{"compound": "rubidium yttrium selenide (RbYSe₂)", "space_group": "P6₃/mmc, no. 194", "system": "at a temperature of 300 K", "method": "ML-r2SCAN+rVV10", "isotopically pure lattice thermal conductivity [W/(m K)]": 4}
{"compound": "Ra2CoSi2O7", "space_group": "P-421m", "system": "at 300 K", "method": "ML-r2SCAN+U", "isotopically pure lattice thermal conductivity [W/(m K)]": 2.6}
{"compound": "K₁₀Cu₂SiI₇", "space_group": "Pnma, no. 62", "system": "temperature: 300", "method": "ML-r2SCAN+D4", "mean lattice thermal conductivity with one isotope of each element at 300 K by the Boltzmann equation in r2SCAN [W/(m K)]": 0.3}
{"compound": "Rb4La4MgCd3Se12", "space_group": "P1", "system": "at 300 K", "method": "ML-r2SCAN+rVV10", "isotopically pure lattice thermal conductivity [W/(m K)]": 0.7}
{"compound": "Cu₂Cr₂Ge₄O₁₃", "space_group": "P2₁/m, no. 11", "system": "at a temperature of 300 K", "method": "ML-DFT-r2SCAN", "isotopically pure lattice thermal conductivity [W/(m K)]": 4}
{"compound": "Ag2CdSiS4", "space_group": "I-4", "system": "temperature: 300", "method": "ML-r2SCAN+rVV10", "mean lattice thermal conductivity with one isotope of each element at 300 K by the Boltzmann equation in r2SCAN [W/(m K)]": 0.5}
{"compound": "zinc beryllium oxide (Zn₂BeO₃)", "space_group": "P6₃mc, no. 186", "system": "at a temperature of 300 K", "method": "ML-DFT-r2SCAN", "isotopically pure lattice thermal conductivity [W/(m K)]": 24}
{"compound": "NaCl", "space_group": "Pm-3m", "method": "ML-r2SCAN+rVV10", "mean lattice thermal conductivity with one isotope of each element at 300 K by the Boltzmann equation in r2SCAN [W/(m K)]": 2.1}
{"compound": "magnesium fluoride", "space_group": "Pmmm, no. 47", "system": "temperature: 300", "method": "ML-r2SCAN+rVV10", "mean lattice thermal conductivity with one isotope of each element at 300 K by the Boltzmann equation in r2SCAN [W/(m K)]": 19}
{"compound": "CaP₂O₇", "space_group": "P2₁, no. 4", "system": "at a temperature of 300 K", "method": "ML-r2SCAN+U", "isotopically pure lattice thermal conductivity [W/(m K)]": 1.1}
{"compound": "vanadium dioxyfluoride", "space_group": "Cc, no. 9", "system": "at a temperature of 300 K", "method": "ML-DFT-r2SCAN", "isotopically pure lattice thermal conductivity [W/(m K)]": 4}
{"compound": "scandium tungsten oxide (Sc₂WO₆)", "space_group": "P2₁/c, no. 14", "system": "at a temperature of 300 K", "method": "ML-DFT-r2SCAN", "isotopically pure lattice thermal conductivity [W/(m K)]": 5}
{"compound": "LiInGe", "space_group": "F-43m", "system": "temperature: 300", "method": "ML-r2SCAN+rVV10", "mean lattice thermal conductivity with one isotope of each element at 300 K by the Boltzmann equation in r2SCAN [W/(m K)]": 10}
{"compound": "GaSi₄C₄As", "space_group": "R3m, no. 160", "system": "temperature: 300", "method": "ML-DFT-r2SCAN", "mean lattice thermal conductivity with one isotope of each element at 300 K by the Boltzmann equation in r2SCAN [W/(m K)]": 174}
{"compound": "LiAsO₄", "space_group": "P1̄, no. 2", "system": "at a temperature of 300 K", "method": "ML-DFT-r2SCAN", "isotopically pure lattice thermal conductivity [W/(m K)]": 3.1}
{"compound": "scandium aluminum nitride (ScAl₁₃N₁₄)", "space_group": "P3, no. 143", "system": "at a temperature of 300 K", "method": "ML-DFT-r2SCAN", "isotopically pure lattice thermal conductivity [W/(m K)]": 105}
{"compound": "niobium thallium mercury selenide (NbTl₄HgSe₅)", "space_group": "C2/m, no. 12", "method": "ML-DFT-r2SCAN", "mean lattice thermal conductivity with one isotope of each element at 300 K by the Boltzmann equation in r2SCAN [W/(m K)]": 0.3}
{"compound": "MgTiGe₃O₉", "space_group": "P1̄, no. 2", "system": "temperature: 300", "method": "ML-DFT-r2SCAN", "mean lattice thermal conductivity with one isotope of each element at 300 K by the Boltzmann equation in r2SCAN [W/(m K)]": 11}
{"compound": "hafnium zirconium selenide (Hf₂ZrSe₆)", "space_group": "P3̄1m, no. 162", "system": "temperature: 300", "method": "ML-DFT-r2SCAN", "mean lattice thermal conductivity with one isotope of each element at 300 K by the Boltzmann equation in r2SCAN [W/(m K)]": 5}
{"compound": "strontium gallium oxide (SrGa₄O₇)", "space_group": "P6₃/m, no. 176", "system": "at a temperature of 300 K", "method": "ML-DFT-r2SCAN", "isotopically pure lattice thermal conductivity [W/(m K)]": 6}
{"compound": "Ba2CuZn2P3", "space_group": "P63/mmc", "system": "at 300 K", "method": "ML-DFT-r2SCAN", "isotopically pure lattice thermal conductivity [W/(m K)]": 4}
{"compound": "K2BeZrTe4", "space_group": "I-42m", "method": "ML-DFT-r2SCAN", "mean lattice thermal conductivity with one isotope of each element at 300 K by the Boltzmann equation in r2SCAN [W/(m K)]": 1.0}
{"compound": "B₃AlSb₄", "space_group": "P4̄3m, no. 215", "method": "ML-DFT-r2SCAN", "mean lattice thermal conductivity with one isotope of each element at 300 K by the Boltzmann equation in r2SCAN [W/(m K)]": 98}
{"compound": "ordered Si₁.₈Ge₀.₂C₃", "space_group": "I4mm, no. 107", "system": "at a temperature of 300 K", "method": "ML-DFT-r2SCAN", "isotopically pure lattice thermal conductivity [W/(m K)]": 79}
{"compound": "NaSn2(PO4)3", "space_group": "R-3c", "method": "ML-DFT-r2SCAN", "mean lattice thermal conductivity with one isotope of each element at 300 K by the Boltzmann equation in r2SCAN [W/(m K)]": 2.1}
{"compound": "silver cadmium aluminum selenide (AgCdAlSe₃)", "space_group": "Cm, no. 8", "method": "ML-r2SCAN+rVV10", "mean lattice thermal conductivity with one isotope of each element at 300 K by the Boltzmann equation in r2SCAN [W/(m K)]": 1.1}
{"compound": "Lu₃O₄Br", "space_group": "Cmcm, no. 63", "method": "ML-DFT-r2SCAN", "mean lattice thermal conductivity with one isotope of each element at 300 K by the Boltzmann equation in r2SCAN [W/(m K)]": 6}
{"compound": "Mg18Hg17BeS36", "space_group": "C2", "system": "at 300 K", "method": "ML-DFT-r2SCAN", "isotopically pure lattice thermal conductivity [W/(m K)]": 0.9}
{"compound": "BaTl₃Fe₃BiO₉", "space_group": "Pc, no. 7", "method": "ML-DFT-r2SCAN", "mean lattice thermal conductivity with one isotope of each element at 300 K by the Boltzmann equation in r2SCAN [W/(m K)]": 0.6}
{"compound": "PdTi₅Si₁₂O₃₆", "space_group": "C2, no. 5", "system": "at a temperature of 300 K", "method": "ML-DFT-r2SCAN", "isotopically pure lattice thermal conductivity [W/(m K)]": 4}
{"compound": "NaAlSiO₄", "space_group": "Pca2₁, no. 29", "method": "ML-DFT-r2SCAN", "mean lattice thermal conductivity with one isotope of each element at 300 K by the Boltzmann equation in r2SCAN [W/(m K)]": 3}
{"compound": "scandium carbide (Sc₄C₃)", "space_group": "I4̄3d, no. 220", "method": "ML-DFT-r2SCAN", "mean lattice thermal conductivity with one isotope of each element at 300 K by the Boltzmann equation in r2SCAN [W/(m K)]": 11}